Estimates from a network trained on simulations for possibly hypothetical materials:

According to ML-r2SCAN meta-GGA, Ho3LaSe6 in P2_1/m, monoclinic has an electron band mass of 0.65 m_0.